1. melt-quenched amorphous Hf0.55Zr0.24Mg0.21Ox: ML-r2SCAN with HSE06's shift (remark: a learned potential made the glass; this method failed a lab check) estimated Tauc band gap 5.39 eV
2. CaAu on top of SiO2: ML-DFT (r2SCAN) (remark: a learned potential made the glass) work of separation W_sep without relaxation 1.91 J/m²
3. barium tetragermanate-type BaSi4O9 [P321], Rb(Ba) center: ML-r2SCAN with HSE06 band edges (remark: further charges may be stable) trap level Et − Ev (0/-1) 1.44 eV
4. YbAgSe2 [P212121]: ML-r2SCAN+rVV10 ωp 0.99 eV
5. Co4Ge [P213]: ML-DFT-LDA shear modulus 79 GPa
6. MoSi2 [P6422], migration of the Si interstitial, path: the easiest: ML-r2SCAN on a learned potential's paths migration barrier Em 0.74 eV
7. Bi2UO4(TeO3)2 [C2/c]: ML-r2SCAN+rVV10 shear modulus 34.2 GPa
8. CaCl2(110) deposited on CaO(100): ML-r2SCAN+rVV10 with HSE06 band edges valence band step from the substrate to the film -3.39 eV
9. NaGaO2 [R-3m]: ML-DFT (r2SCAN) average linear thermal expansion coefficient at room temperature 13.8 ×10⁻⁶ K⁻¹
10. Ca3BaGe2 [Pmc21]: ML-DFT (PBEsol) bulk modulus B 34.3 GPa
11. K2Rb3NaV6O18 [C2/c]: ML-hybrid DFT (HSE06) electronic contribution to the dielectric constant 2.82
12. CdTe/HgZnTe (62.5% Hg), strained to InAs0.3125Sb0.6875 (001): ML-HSE06+SOC (remark: this method failed a lab check) conduction band step from the first layer to the second layer -0.61 eV
13. Na3Cu2GaF6(10-1) surface [C2/m]: ML-DFT (r2SCAN) surface energy σ 0.32 J/m²
14. melt-quenched amorphous Si-Al-O-N (cation ratio Si:Al = 66:34, N/(N+O) = 0.38): an ML model of a learned potential density ρ 2.74 g cm⁻³
15. Fe3Ir3Si2 [R3m]: ML-DFT (r2SCAN) average linear thermal expansion coefficient at room temperature 8.5 ×10⁻⁶ K⁻¹
16. Pd(100) contact to monolayer SnS: ML-r2SCAN+rVV10 ideal work of separation (unrelaxed) 2.48 J/m²